HgIn₂Se₃ (space group C2/m, no. 12), Pr incorporated on the Hg sublattice; ML-r2SCAN+rVV10 with HSE06 band edges (remark: further charges may be stable; 4f levels left out); (+1/0) donor level above the valence band 1.47 eV